Surrogate-model predictions

[ML-r²SCAN+rVV10] Ti (10-10) with a MoB2 (10-14) overlayer: work per unit area to separate the interface into two free surfaces = 5.14 J/m²
[ML-r²SCAN+rVV10] Fm-3m PtIn2(110) on I4/mmm Nd2O2Te(103) (remark: this method failed a lab check: work of separation): work per unit area to separate the interface into two free surfaces = 0.82 J/m²
[ML-r²SCAN+rVV10] Pm-3m Ni3Si(111) on P63/mmc V2AlC(0001): work per unit area to separate the interface into two free surfaces = 5.45 J/m²
[ML-r²SCAN+rVV10] Rb2SnCl6 (100) with a B (01-12) overlayer: work per unit area to separate the interface into two free surfaces = 0.52 J/m²
[ML-r²SCAN+rVV10] KBr (100) with a BaAgP (10-10) overlayer: work per unit area to separate the interface into two free surfaces = 0.43 J/m²
[ML-r²SCAN+rVV10] KBr (110) with a Ti5Si4 (101) overlayer (remark: this method failed a lab check: work of separation): work per unit area to separate the interface into two free surfaces = 0.68 J/m²
[ML-r²SCAN+rVV10] Sr3Ti2O7 (001) with a CoCr2O4 (110) overlayer: work per unit area to separate the interface into two free surfaces = 1.25 J/m²
[ML-r²SCAN+rVV10] Pm-3m BaNbO3(110) on Im-3m K(100): work per unit area to separate the interface into two free surfaces = 0.49 J/m²
[ML-r²SCAN+rVV10] P-6m2 MoP(0001) on Pm-3n V3Ge(111): work per unit area to separate the interface into two free surfaces = 5.51 J/m²
[ML-r²SCAN+rVV10] MgI2 (01-11) with a Cu2MgSiSe4 (010) overlayer: work per unit area to separate the interface into two free surfaces = 0.27 J/m²
[ML-r²SCAN+rVV10] YPt3 (110) with a HfSi2 (021) overlayer: work per unit area to separate the interface into two free surfaces = 4.36 J/m²
[ML-r²SCAN+rVV10] P63mc CdSe(10-10) on Fm-3m Cs2PtCl6(100): work per unit area to separate the interface into two free surfaces = 0.19 J/m²
[ML-r²SCAN+rVV10] Li2PdO2 (001) with a Tb2O2Te (102) overlayer: work per unit area to separate the interface into two free surfaces = 1.18 J/m²
[ML-r²SCAN+rVV10] Pt3Sn (111)/BaF2 (111) (remark: this method failed a lab check: a work of adhesion's change between two substrates): reversible work per unit area to separate the interface into two free surfaces = 0.51 J/m²
[ML-r²SCAN+rVV10] Fm-3m K2PdCl6(111) on P63/mmc InSe(0001): work per unit area to separate the interface into two free surfaces = 0.23 J/m²
[ML-r²SCAN+rVV10] In4Te3 (010) with an IrO2 (100) overlayer (remark: this method failed a lab check: work of separation): work per unit area to separate the interface into two free surfaces = 1.48 J/m²
[ML-r²SCAN+rVV10] Pmmn CuTe(001) on Fd-3m HfMo2(100): work per unit area to separate the interface into two free surfaces = 2.52 J/m²
[ML-r²SCAN+rVV10] P63/mmc Ru(10-11) on C2/c Cu6Sn5(110): work per unit area to separate the interface into two free surfaces = 3.39 J/m²
[ML-r²SCAN+rVV10] ZrS3 (001) with a ScNbO4 (110) overlayer: work per unit area to separate the interface into two free surfaces = 0.38 J/m²
[ML-r²SCAN+rVV10] TlInSe2 (100) with a Rh (110) overlayer (remark: this method failed a lab check: work of separation): work per unit area to separate the interface into two free surfaces = 1.8 J/m²
[ML-r²SCAN+rVV10] P63/mcm Ti5Si3(10-11) on P4/mmm MnPt(110): work per unit area to separate the interface into two free surfaces = 3.8 J/m²
[ML-r²SCAN+rVV10] BaAgSb (0001) with a TaB (001) overlayer (remark: this method failed a lab check: work of separation): work per unit area to separate the interface into two free surfaces = 0.89 J/m²
[ML-r²SCAN+rVV10] PtCoO2 (01-12) with an Au (110) overlayer: work per unit area to separate the interface into two free surfaces = 1.74 J/m²
[ML-r²SCAN+rVV10] Ca3Ti2O7 (100) with a VIr3 (110) overlayer (remark: this method failed a lab check: work of separation): work per unit area to separate the interface into two free surfaces = 1.69 J/m²
[ML-r²SCAN+rVV10] TiTe2 (0001) with a TiSi2 (111) [Fddd] overlayer: work per unit area to separate the interface into two free surfaces = 0.52 J/m²
[ML-r²SCAN+rVV10] P6/mmm TiB2(0001) on R-3m NaN3(01-12) (remark: this method failed a lab check: work of separation): work per unit area to separate the interface into two free surfaces = 1.29 J/m²
[ML-r²SCAN+rVV10] Pt (110) with a SrSn (111) overlayer: work per unit area to separate the interface into two free surfaces = 3.5 J/m²
[ML-r²SCAN+rVV10] LaRh2 (111) with a PtSn2 (111) overlayer: work per unit area to separate the interface into two free surfaces = 2.18 J/m²
[ML-r²SCAN+rVV10] BaSnO3 (110) with a Co2MnGa (100) overlayer (remark: this method failed a lab check: work of separation): work per unit area to separate the interface into two free surfaces = 2.62 J/m²
[ML-r²SCAN+rVV10] ZnSe (100) with a LiAlSi (110) overlayer: work per unit area to separate the interface into two free surfaces = 0.92 J/m²
[ML-r²SCAN+rVV10] Pd (001)/BaF2 (110) (remark: this method failed a lab check: a work of adhesion's change between two substrates): reversible work per unit area to separate the interface into two free surfaces = 0.54 J/m²
[ML-r²SCAN+rVV10] CaSO4 (010) with a LaTe (100) overlayer (remark: this method failed a lab check: work of separation): work per unit area to separate the interface into two free surfaces = 0.38 J/m²